Machine-learning estimates for known or invented materials.

Calculations on interstitial nitrogen (N<sub>i</sub>) in orthorhombic NH<sub>4</sub>PbI<sub>3</sub> (Pnma) with ML-DD-RSH-CAM (remark: further charges may be stable) yield a transition level above valence band (+1/0) of 1.2 eV.

With ML-r²SCAN+U+rVV10, we obtain for rhombohedral Sr<sub>2</sub>YGaO<sub>5</sub> (R3m) an energy of formation of -3.1 eV per atom.

With ML-r²SCAN+rVV10, we obtain for the Ti<sub>5</sub>Si<sub>3</sub>(10−10)/CuZn(110) interface (remark: this method failed a lab check) a work of separation of 3.1 J/m².

With ML-r2SCAN meta-GGA, we obtain for monoclinic NaUO<sub>3</sub>Cl (P2<sub>1</sub>/m) a static permittivity of 11.